Properties predicted by machine learning (not first-principles results).

## NiWSiO6 in P1
ML-r²SCAN+U and HSE06 results
static k value: 13.9

## KTaSe3 in Pnma
ML-r²SCAN and r²SCAN+rVV10 results
static k value: 26.7

## Sr4Ca3MgZn4As4P4 in P3
ML-r²SCAN and r²SCAN+rVV10 results
static k value: 17.0

## Na2DyBiW4O16 in C2/c
ML-HSE06 results
static k value: 17.1

## LiGa(CO3)2 in R-3
ML-r2SCAN results
static k value: 8.7

## Na3La2(BO3)3 in Amm2
ML-r2SCAN results
static k value: 11.5

## CsGa2TaO6 in I41/a
ML-HSE06 results
static k value: 10.3

## SrZn2Ga2N4 in Cm
ML-HSE06 results
static k value: 16.7